{"formula": "KRh2F", "sg": "Pmma", "xc": "ML-r²SCAN", "Young's modulus [GPa]": 71}
{"formula": "LaI3", "sg": "Cmcm", "xc": "ML-r2SCAN+rVV10", "Young's modulus [GPa]": 27.9}
{"formula": "Pb2F5", "sg": "P-1", "xc": "ML-r2SCAN+U", "Young's modulus [GPa]": 57}
{"formula": "Cs4Rb6Mo2W3S20", "sg": "Pnma", "xc": "ML-r2SCAN+rVV10", "Young's modulus [GPa]": 23.8}
{"formula": "Sr2InTi7", "sg": "P4mm", "xc": "ML-r²SCAN", "Young's modulus [GPa]": 77}
{"formula": "ThRhP", "sg": "F-43m", "xc": "ML-r2SCAN+rVV10", "Young's modulus [GPa]": 108}
{"formula": "Ni2CdO4", "sg": "P2/c", "xc": "ML-r2SCAN+U", "Young's modulus [GPa]": 131}
{"formula": "Li2NiGe2WO8", "sg": "Cmmm", "xc": "ML-r2SCAN+U", "Young's modulus [GPa]": 215}
{"formula": "LaHf3Sc16In2Ga4", "sg": "Immm", "xc": "ML-r²SCAN", "Young's modulus [GPa]": 105}
{"formula": "Ra2NpO5", "sg": "C2/c", "xc": "ML-r²SCAN", "Young's modulus [GPa]": 91}
{"formula": "Cs2TiO3", "sg": "Cmcm", "xc": "ML-r2SCAN+rVV10", "Young's modulus [GPa]": 54}
{"formula": "BaIr2Ge", "sg": "R-3m", "xc": "ML-r²SCAN", "Young's modulus [GPa]": 114}
{"formula": "C22H24Zn2N10O12S2", "sg": "P-1", "xc": "ML-r2SCAN+rVV10", "Young's modulus [GPa]": 20.6}
{"formula": "Tl2PtCl4", "sg": "P1", "xc": "ML-r2SCAN+rVV10", "Young's modulus [GPa]": 16.9}
{"formula": "NaLuW2O8", "sg": "I-4", "xc": "ML-r²SCAN", "Young's modulus [GPa]": 106}
{"formula": "Ba3TaAs3O", "sg": "Pnma", "xc": "ML-r2SCAN+rVV10", "Young's modulus [GPa]": 44.8}